Dilute-limit Au incorporation in copper was studied in ML-r²SCAN, where its heat of solution from its element equals 0.1 eV.

A dilute S solute in Pd in P63/mmc was studied in ML-r²SCAN, where its heat of solution from its element equals 0.1 eV.

Within ML-r²SCAN, dilute-limit Mg incorporation in iridium in #225 is found to have a heat of solution from its element of -0.8 eV.

Dilute-limit Cu incorporation in hafnium in #194 was studied in ML-r²SCAN, where its heat of solution from its element equals 0.7 eV.